Surrogate-model predictions

When C on the Hf site paired with W on the Hf site in monoclinic HfO2 is calculated with estimated HSE06 (remark: shallow levels aren't counted), the transition level above valence band (-1/-2) is 4.28 eV.